Surrogate-model predictions

compound, theory, remark, interfacial work of separation [J/m²]
cubic PaN(111) grown on trigonal CaMg2Sb2(0001), ML-r2SCAN+rVV10, this method failed a lab check: work of separation, 1.47